Estimated by a model fitted to DFT

At the ML-estimated r²SCAN level, V_O-mediated Cl_O diffusion in bixbyite In2O3 (charge state +1) shows a migration barrier of 2.62 eV.
According to estimated r²SCAN, V_Ge-mediated W_Ge diffusion in diamond-cubic Ge (charge state +2) has a migration barrier of 1.7 eV.